## Al5AgSc [P4/mmm, no. 123]
ML-DFT-r2SCAN results
S-wave velocity VS: 3.49 km s⁻¹

## CdRhGa4 [C2/c, no. 15]
ML-DFT-r2SCAN results
S-wave velocity VS: 1.76 km s⁻¹

## Ag3Al2Sc3 [P-62m, no. 189]
ML-DFT-r2SCAN results
S-wave velocity VS: 2.80 km s⁻¹

## AlAg3Sc2 [Pnma, no. 62]
ML-DFT-r2SCAN results
S-wave velocity VS: 2.26 km s⁻¹

## In4Pt3Ag [R-3m]
ML-DFT-r2SCAN results
S-wave velocity VS: 1.29 km s⁻¹

## Ni2Dy2Ge [R-3m, no. 166]
ML-r2SCAN+rVV10 results
S-wave velocity VS: 1.97 km s⁻¹

## Ga2MgSe2S2 [R-3m, no. 166]
ML-r2SCAN+rVV10 results
S-wave velocity VS: 2.36 km s⁻¹

## Ni2PuSi2 [I4/mmm, no. 139]
ML-DFT-r2SCAN results
S-wave velocity VS: 2.84 km s⁻¹

## Mo6H6Se2FeN2S2 [C2/c, no. 15]
ML-r2SCAN+rVV10 results
S-wave velocity VS: 2.82 km s⁻¹

## CrGeSe [P4/nmm, no. 129]
ML-DFT-r2SCAN results
S-wave velocity VS: 2.66 km s⁻¹

## Ba2Sr4Al3Ge9 [C2/m]
ML-DFT-r2SCAN results
S-wave velocity VS: 2.69 km s⁻¹

## CuBiO2 [Pnma, no. 62]
ML-r2SCAN+rVV10 results
S-wave velocity VS: 1.69 km s⁻¹

## La3Li3Se2S4 [Cm, no. 8]
ML-r2SCAN+U results
S-wave velocity VS: 2.61 km s⁻¹

## ZnY4N3 [P6_3/mmc, no. 194]
ML-DFT-r2SCAN results
S-wave velocity VS: 3.44 km s⁻¹

## Be68MnTa7 [P4/mbm, no. 127]
ML-DFT-r2SCAN results
S-wave velocity VS: 5.66 km s⁻¹

## VTeO4F [P-1, no. 2]
ML-r2SCAN+U results
S-wave velocity VS: 2.35 km s⁻¹